Machine-learning estimates, not calculations

crystal & symmetry & case & theory & result \\
\hline
diamond cubic silicon & - & $\mathrm{V_{Si}}$-$\mathrm{Co_{i}}$ pair & ML-HSE06 & pair binding energy for $\mathrm{V_{Si}}^{-1}$ + $\mathrm{Co_{i}}^{+1}$ → ($\mathrm{V_{Si}}$-$\mathrm{Co_{i}}$)$^{0}$ (positive if bound) 1.73 eV \\
fluorite cerium dioxide & - & $\mathrm{Be_{Ce}}$-$\mathrm{Ti_{Ce}}$ pair & estimated HSE06 & pair binding energy for $\mathrm{Be_{Ce}}^{-2}$ + $\mathrm{Ti_{Ce}}^{-1}$ → ($\mathrm{Be_{Ce}}$-$\mathrm{Ti_{Ce}}$)$^{-3}$ (positive if bound) 0.21 eV \\
monoclinic hafnia & P2$_{1}$/c & $\mathrm{Nb_{Hf}}$-$\mathrm{Cu_{i}}$ pair & ML-HSE06 & pair binding energy for $\mathrm{Nb_{Hf}}^{+1}$ + $\mathrm{Cu_{i}}^{+2}$ → ($\mathrm{Nb_{Hf}}$-$\mathrm{Cu_{i}}$)$^{+3}$ (positive if bound) -0.32 eV \\
hexagonal boron nitride & - & $\mathrm{Ga_{N}}$-$\mathrm{N_{B}}$ pair & ML-predicted HSE06 & pair binding energy for $\mathrm{Ga_{N}}^{0}$ + $\mathrm{N_{B}}^{0}$ → ($\mathrm{Ga_{N}}$-$\mathrm{N_{B}}$)$^{0}$ (positive if bound) 4.77 eV \\
4H-silicon carbide & - & $\mathrm{In_{Si}}$-$\mathrm{Cu_{i}}$ pair & estimated HSE06 & pair binding energy for neutral defects (positive if bound) 3.12 eV \\
wurtzite ZnO & P63mc & Mo on Zn's site next to S on O's site & surrogate HSE06 & pair binding energy for $\mathrm{Mo_{Zn}}^{+3}$ + $\mathrm{S_{O}}^{0}$ → ($\mathrm{Mo_{Zn}}$-$\mathrm{S_{O}}$)$^{+3}$ (positive if bound) -0.1 eV \\
cubic boron arsenide & F$\bar{4}$3m & $\mathrm{Be_{B}}$-$\mathrm{Ta_{B}}$ pair & ML-HSE06 & pair binding energy for $\mathrm{Be_{B}}^{-1}$ + $\mathrm{Ta_{B}}^{+1}$ → ($\mathrm{Be_{B}}$-$\mathrm{Ta_{B}}$)$^{0}$ (positive if bound) 0.58 eV \\
wurtzite gallium(III) nitride & P6$_{3}$mc & $\mathrm{Sr_{Ga}}$-$\mathrm{N_{i}}$ pair & ML-HSE06 & pair binding energy for Fermi level in the middle of the gap (positive if bound) 0.8 eV \\
InGaZnO4 & P2/m & Al on Zn's site next to As on Ga's site, an ordered alloy & ML-predicted HSE06 & pair binding energy for $\mathrm{Al_{Zn}}^{+1}$ + $\mathrm{As_{Ga}}^{0}$ → ($\mathrm{Al_{Zn}}$-$\mathrm{As_{Ga}}$)$^{+1}$ (positive if bound) 0.08 eV \\
rutile TiO2 & P42/mnm & Sr on Ti's site next to Zn on Ti's site & ML-predicted HSE06 & pair binding energy for $\mathrm{Sr_{Ti}}^{0}$ + $\mathrm{Zn_{Ti}}^{-2}$ → ($\mathrm{Sr_{Ti}}$-$\mathrm{Zn_{Ti}}$)$^{-2}$ (positive if bound) 0.66 eV \\
zinc-blende SiGe & - & lanthanum-on-germanium substitution complexed with a vanadium-on-germanium substitution, ordered alloy structure & ML-HSE06 & pair binding energy for neutral defects (positive if bound) 1.17 eV \\
hexagonal La2O3 & P-3m1 & As on La's site next to interstitial H & surrogate HSE06 & pair binding energy for $\mathrm{As_{La}}^{+2}$ + $\mathrm{H_{i}}^{+1}$ → ($\mathrm{As_{La}}$-$\mathrm{H_{i}}$)$^{+3}$ (positive if bound) 0.49 eV \\
alpha-aluminum oxide & - & $\mathrm{F_{O}}$-$\mathrm{O_{i}}$ pair & surrogate HSE06 & pair binding energy for neutral defects (positive if bound) 4.56 eV \\
sinoite (disilicon dinitride oxide) & - & $\mathrm{As_{O}}$-$\mathrm{O_{N}}$ pair & ML-HSE06 & pair binding energy for $\mathrm{As_{O}}^{0}$ + $\mathrm{O_{N}}^{+1}$ → ($\mathrm{As_{O}}$-$\mathrm{O_{N}}$)$^{+1}$ (positive if bound) 0.47 eV \\
zinc-blende GaSb & F-43m & Te on Sb's site next to Y on Ga's site & surrogate HSE06 & pair binding energy for neutral defects (positive if bound) 0.21 eV \\
zinc-blende indium(III) phosphide & - & $\mathrm{Hf_{In}}$-$\mathrm{N_{P}}$ pair & surrogate HSE06 & pair binding energy for $\mathrm{Hf_{In}}^{+1}$ + $\mathrm{N_{P}}^{0}$ → ($\mathrm{Hf_{In}}$-$\mathrm{N_{P}}$)$^{+1}$ (positive if bound) 0.05 eV \\